Calculated results with some random noise added

Crystal & Symmetry & Case & Theory & Remark & Association energy (Mg$_{\mathrm{Si}}$′′ + Mg$_{\mathrm{Si}}$′′ → (Mg$_{\mathrm{Si}}$–Mg$_{\mathrm{Si}}$)′′′′, > 0 is attractive) [eV] \\
\hline
quartz (SiO$_{2}$) & P3$_{2}$21, trigonal & complex of Mg on the Si site and Mg on the Si site & approximate DFT-HSE06 & Mg_Si–Mg_Si(-4) may not be converged; Mg_Si–Mg_Si can rearrange into a lower defect & -2.54 \\